Estimated by a model fitted to DFT

| crystal | theory | remark | interfacial work of separation [J/m²] |
|---|---|---|---|
| I4/mmm VNi3 (001) on I4/mmm TiAl3 (001) | estimated r2SCAN+rVV10 | - | 4.71 |
| Fd-3m CoAl2O4 (110) on I-42d CuGaSe2 (110) | estimated r2SCAN+rVV10 | - | 1.13 |
| Al3Sc(111) on NbC(110) (rock salt structure) | estimated r2SCAN+rVV10 | this method has passed no lab check, and failed one on pairs that react | 3.44 |
| Pnma CoB (210) on P4mm BaTiO3 (100) | estimated r2SCAN+rVV10 | this method failed a lab check: work of separation | 1.77 |
| Pm-3m SrHg (111) on P6_3/mmc Cr2AlC (0001) | estimated r2SCAN+rVV10 | - | 2.2 |
| P2_1/m TaS3 (10-2) on P4_132 Mo3Al2C (100) | estimated r2SCAN+rVV10 | - | 1.65 |
| Ibam V6Si5 (011) on P6_3/mmc MnAs (10-10) | estimated r2SCAN+rVV10 | - | 2.21 |
| Pm-3m Ba3SnO (110) on Fm-3m ScB12 (110) | estimated r2SCAN+rVV10 | - | 1.88 |
| P6_3/mmc Zr (10-11) on Pnma CuSbS2 (001) | estimated r2SCAN+rVV10 | this method failed a lab check: work of separation | 3.86 |
| Pm-3m ErMg(111) on I4/mmm Ca4As2O(001) | estimated r2SCAN+rVV10 | this method failed a lab check: work of separation | 1.25 |
| P6_3/mmc Co (0001) on Cmcm CsCuO (110) | estimated r2SCAN+rVV10 | this method failed a lab check: work of separation | 0.48 |
| P6/mmm MgB2(10-11) on Imma BaAg2(112) | estimated r2SCAN+rVV10 | - | 1.5 |